Estimated by a model fitted to DFT

At the ML-r2SCAN+rVV10 level, P6/mmm LaGa2(10-12) on Fm-3m ThGe(100) shows a work of separation of 1.74 J/m².

According to ML-r2SCAN+rVV10, RbTmS₂ (101̄4) covered by Cu (110) (remark: this method failed a lab check: work of separation) has a work of separation of 1.19 J/m².

According to ML-r2SCAN+rVV10, CuAlSe₂ (110) covered by TiIr₃ (110) (remark: this method failed a lab check: work of separation) has a work of separation of 2.68 J/m².

According to ML-r2SCAN+rVV10, La (111)/Li₃PO₄ (010) (lithiophosphate type) (remark: this method failed a lab check: a work of adhesion's change between two substrates) has a work of separation of 0.77 J/m².

According to ML-r2SCAN+rVV10, GeS (100) covered by Cs (100) (remark: this method failed a lab check: work of separation) has a work of separation of 0.53 J/m².

According to ML-r2SCAN+rVV10, Ni (111) covered by ErMg (111) has a work of separation of 3.32 J/m².

At the ML-r2SCAN+rVV10 level, NbRh₃ (100) covered by TiTe₂ (0001) shows a work of separation of 1.95 J/m².

At the ML-r2SCAN+rVV10 level, Mo₅Si₃ (101) covered by Mo₅Ge₃ (101) shows a work of separation of 4.55 J/m².

At the ML-r2SCAN+rVV10 level, Nb(110) on Li3PO4(010) (lithiophosphate structure) (remark: this method failed a lab check: a work of adhesion's change between two substrates) shows a work of separation of 0.74 J/m².

At the ML-r2SCAN+rVV10 level, C2/m HgCdO2(100) on F-43m SiC(110) shows a work of separation of 2.4 J/m².

At the ML-r2SCAN+rVV10 level, TlCl (110) covered by tetragonal BaTiO₃ (100) shows a work of separation of 0.7 J/m².

At the ML-r2SCAN+rVV10 level, Cmcm ZrSi2(001) on R-3m RbPrSe2(0001) (remark: this method failed a lab check: work of separation) shows a work of separation of 0.37 J/m².